These calculated values have been blurred a little, so none is exact

approximate HSE06 predicts that Sc on Hf's site next to interstitial F in monoclinic HfO2 (space group P21/c) (remark: Sc_Hf–F_i can rearrange into a lower defect; F_i can rearrange into a lower defect) has an association energy (energy cost of separating the pair) for n-type limit, EF = Ec of 0.01 eV.

approximate HSE06 predicts that F on the O site next to C on the O site (F_{O}–C_{O}) in corundum (aluminum oxide) (remark: C_O–F_O(+5) may not be converged; the host may rearrange around C_O–F_O(+5); C_O(+4) may not be converged) has an association energy (energy cost of separating the pair) for (C_{O}–F_{O}) (q = +5) from C_{O} (q = +4) + F_{O} (q = +1) of -1.28 eV.